Surrogate-model predictions for possibly hypothetical materials

Task: estimate the ML-r²SCAN+rVV10 with HSE06 band edges result for Ir (110)/single-layer BiOI (remark: this method failed a lab check).
Answer: φ<sub>Bn</sub> -0.4 eV